Estimated by a model fitted to DFT

| crystal | method | remark | work of separation [J/m²] |
|---|---|---|---|
| P4/mcc niobium tetratelluride (111) with a Pm-3m ScPd3(111) overlayer | surrogate r2SCAN+rVV10 | - | 1.9 |
| I41/amd lutetium phosphate (100) with an Aea2 Si2CN4(100) overlayer | surrogate r2SCAN+rVV10 | - | 0.7 |
| Fd-3m magnesium aluminate (111) with a Pm-3m Pd3Sn(111) overlayer | surrogate r2SCAN+rVV10 | this method failed a lab check: work of separation | 2.3 |
| zinc(0001)/vanadium pentoxide (001) (shcherbinaite structure) interface | surrogate r2SCAN+rVV10 | this method failed a lab check: a work of adhesion's change between two substrates | 0.7 |
| Pm-3m MgAu(110) with a P-6m2 molybdenum phosphide (10-10) overlayer | surrogate r2SCAN+rVV10 | - | 2.1 |
| nickel(111)/titanium dioxide (110) (rutile structure) interface | surrogate r2SCAN+rVV10 | this method failed a lab check: a work of adhesion's change between two substrates | 1.5 |
| P21/c molybdenum dioxide (10-1) with an I4/mmm TiGa3(112) overlayer | surrogate r2SCAN+rVV10 | - | 1.9 |
| Pm-3m NdCd(110) with a R-3c nickel carbide (10-14) overlayer | surrogate r2SCAN+rVV10 | - | 3.4 |
| Fm-3m rubidium oxide (111) with a F-43m cadmium sulfide (100) overlayer | surrogate r2SCAN+rVV10 | - | 0.9 |
| Fd-3m silicon(100) with a Pm-3m cesium auride (100) overlayer | surrogate r2SCAN+rVV10 | - | 1.5 |
| P21/m Pt6Si5(001) on R-3m RbErO2(0001) | surrogate r2SCAN+rVV10 | this method failed a lab check: work of separation | 0.7 |
| P-4m2 Ga2AsP(100) [zincblende (110)] with a P63/mmc hafnium(0001) overlayer | surrogate r2SCAN+rVV10 | this method failed a lab check: work of separation | 2.9 |
| P-62m Pt2Ge(10-10) with a Pmmn copper monotelluride (001) overlayer | surrogate r2SCAN+rVV10 | - | 1 |
| P-6m2 ZrTe(10-11) on Pm-3m YZn(100) | surrogate r2SCAN+rVV10 | - | 2.2 |
| P63/mmc BaAgP(10-10) with a Fm-3m lanthanum phosphide (100) overlayer | surrogate r2SCAN+rVV10 | - | 1 |
| Pm-3n W(100) on C2/m TaAs2(20-1) | surrogate r2SCAN+rVV10 | - | 3.6 |
| Fm-3m lithium bromide (100) with a Fm-3m platinum(100) overlayer | surrogate r2SCAN+rVV10 | this method failed a lab check: work of separation | 0.7 |
| Pm-3m ErMg(110) with a Pm-3n niobium-tin(110) overlayer | surrogate r2SCAN+rVV10 | - | 3.1 |
| R-3m molybdenum diboride (01-12) with a Pnnm Pd2B(101) overlayer | surrogate r2SCAN+rVV10 | - | 3.4 |
| R3m zirconium dichloride (0001) with a P6/mmm LaCu2(0001) overlayer | surrogate r2SCAN+rVV10 | this method failed a lab check: work of separation | 0.4 |
| P63/mmc InGaO3(0001) with a Pm-3n V3Ge(111) overlayer | surrogate r2SCAN+rVV10 | this method failed a lab check: work of separation | 2.8 |
| Im-3m Li(100) on F-43m ZnS(100) | surrogate r2SCAN+rVV10 | this method failed a lab check: work of separation | 1.7 |
| beryllium(0001)/WC-terminated ditungsten carbide (110) (ζ-Fe2N structure) interface | surrogate r2SCAN+rVV10 | this method has passed no lab check, and failed one on pairs that react | 3.8 |
| P63mc lead iodide (0001) [4H polytype] with a F-43m indium phosphide (111)B overlayer | surrogate r2SCAN+rVV10 | - | 0.2 |
| P63mc cadmium selenide (10-10) with a Fm-3m aluminum(100) overlayer | surrogate r2SCAN+rVV10 | this method failed a lab check: work of separation | 0.7 |
| I4/mmm TaNi2(112) on P63mc GaN(10-10) | surrogate r2SCAN+rVV10 | this method failed a lab check: work of separation | 2.9 |
| Cmcm FeAl6(100) with an Im-3m molybdenum(110) overlayer | surrogate r2SCAN+rVV10 | - | 4.1 |
| C2/m magnesium metavanadate (001) with a C2/m HgCdO2(100) overlayer | surrogate r2SCAN+rVV10 | - | 0.7 |
| Fddd indium oxyfluoride (101) with a Pm-3m TiRe(110) overlayer | surrogate r2SCAN+rVV10 | this method failed a lab check: work of separation | 2.7 |
| C2/m tantalum diantimonide (20-1) with a R-3 Mo3Te4(10-11) overlayer | surrogate r2SCAN+rVV10 | - | 0.7 |
| P6/mmm ScB2(11-20) on Ibam Ba2ZnAs2(010) | surrogate r2SCAN+rVV10 | this method failed a lab check: work of separation | 1.2 |
| F-43m LuNiSb(100) with a Pa-3 palladium diantimonide (100) overlayer | surrogate r2SCAN+rVV10 | this method failed a lab check: work of separation | 1.8 |